Values estimated by a neural network (not first-principles results)

At the ML-r²SCAN level, Al14Ga3SbP16 (space group Cc) (at 300 K) shows an isotopically pure lattice thermal conductivity of 32 W/(m K).
According to ML-r²SCAN, BaZn3Si4O12 (space group Im-3) (at 300 K) has an isotopically pure lattice thermal conductivity of 8 W/(m K).
At the ML-r²SCAN level, monoclinic Hg6Pt2O7 (space group C2/m) (T = 300 K) shows an isotopically pure lattice thermal conductivity of 2.6 W/(m K).
According to ML-r²SCAN, orthorhombic CuPtO3 (space group Cmcm) (T = 300 K) has an isotopically pure lattice thermal conductivity of 34 W/(m K).
At the ML-r²SCAN+rVV10 level, hexagonal Ga2OSe2 (space group P6_3/mmc) (temperature: 300) shows a mean lattice thermal conductivity with one isotope of each element at 300 K by the Boltzmann equation in r2SCAN of 11 W/(m K).
At the ML-r²SCAN+rVV10 level, cubic AgSc5S8 (space group F-43m) (T = 300 K) shows an isotopically pure lattice thermal conductivity of 3.1 W/(m K).
According to ML-r²SCAN, orthorhombic GeClF (space group Pnma) (T = 300 K) has an isotopically pure lattice thermal conductivity of 1.2 W/(m K).
At the ML-r²SCAN level, tetragonal LaCuSeS (space group I4mm) (T = 300 K) shows an isotopically pure lattice thermal conductivity of 1.3 W/(m K).
According to ML-r²SCAN+U, monoclinic Mg4Fe2As3PO16 (space group P2_1/c) (T = 300 K) has an isotopically pure lattice thermal conductivity of 5 W/(m K).
At the ML-r²SCAN+U level, rhombohedral MoBO3 (space group R-3c) (T = 300 K) shows an isotopically pure lattice thermal conductivity of 39 W/(m K).
According to ML-r²SCAN+U, Ni3Fe2O6 (space group C2/m) (at 300 K) has an isotopically pure lattice thermal conductivity of 11 W/(m K).
At the ML-r²SCAN level, orthorhombic LiCuNbO4 (space group Pnma) (temperature: 300) shows a mean lattice thermal conductivity with one isotope of each element at 300 K by the Boltzmann equation in r2SCAN of 3.0 W/(m K).